# Approximate values from a learned model (not calculations)

CaLa2Pd (space group #62) by ML-r²SCAN => bulk modulus K 33.6 GPa
K3CeAc2Se6 (space group #12) by ML-r²SCAN+rVV10 => bulk modulus K 34.8 GPa
Ca2CoNiPt4 (space group #166) by ML-r²SCAN => bulk modulus K 130 GPa
BaSrB2As2O10 (space group C2221) by ML-r²SCAN => bulk modulus K 82 GPa
Ca5La15In8Se8 (space group #11) by ML-r²SCAN+rVV10 => bulk modulus K 50.8 GPa
Mg9In2Cu8Ge2Pt (space group P21/c) by ML-r²SCAN => bulk modulus K 81 GPa
CaMgO2 (space group #12) by ML-r²SCAN => bulk modulus K 131 GPa
Ca15Zr16ReO48 (space group #8) by ML-r²SCAN => bulk modulus K 151 GPa
Ga3Co4Al2 (space group #12) by ML-r²SCAN => bulk modulus K 147 GPa
Hf3Mo3As2P (space group #189) by ML-r²SCAN => bulk modulus K 203 GPa
LiYH (space group #123) by ML-r²SCAN+rVV10 => bulk modulus K 39.3 GPa
Al9P8Ru3 (space group #59) by ML-r²SCAN => bulk modulus K 124 GPa
Ti2MoMgN (space group Pmma) by ML-r²SCAN => bulk modulus K 153 GPa
Ta3CrNi4Pt4 (space group #1) by ML-r²SCAN => bulk modulus K 244 GPa
MgZnOS (space group #186) by ML-r²SCAN+rVV10 => bulk modulus K 98 GPa
Cu2Ge2Te3 (space group #145) by ML-r²SCAN+rVV10 => bulk modulus K 55 GPa
MgTh(PO4)2 (space group #4) by ML-r²SCAN => bulk modulus K 88 GPa
CaLa4Si3Ru3Rh4 (space group P4mm) by ML-r²SCAN => bulk modulus K 82 GPa
Ca3Nb2B8Mo6Pt (space group #2) by ML-GGA-PBEsol => bulk modulus K 168 GPa
Ca2AgNi2V2O8(AsO4) (space group #73) by ML-r²SCAN+U => bulk modulus K 116 GPa
La2CoRu (space group #59) by ML-r²SCAN => bulk modulus K 52 GPa
CdFeGeAsAl (space group #1) by ML-r²SCAN+rVV10 => bulk modulus K 76 GPa
CsTlBi (space group Imma) by ML-r²SCAN => bulk modulus K 18.5 GPa
AlCrTc (space group #63) by ML-r²SCAN => bulk modulus K 165 GPa